crystal & symmetry & case & theory & E_f [eV] \\
\hline
orthorhombic C4ScTi2V & No. 65 & neutral Ti-site vacancy, Ti-rich & ML-r²SCAN & 6.38 \\
Mg2PtTiSi2O10 & Pc & neutral O vacancy, O-rich & ML-r²SCAN & 2.53 \\